Estimates, from a fitted model

# ML-estimated characteristic Debye temperature [kelvin]; ML-estimated bulk modulus K [GPa]
Nd₁₇Ni₄Ge₄B₁₂ = 300 84
GeZn₂SnAs₄ = 300 67
BaPtS = 200 73
Na₆CdSe₄ = 230 27.6
TaTe₁.₉Se₀.₁ = 160 43.6
orthorhombic Cr₃RhGe [#63] = 390 159
InS₂ = 250 52
Al2PrAu2 = 240 104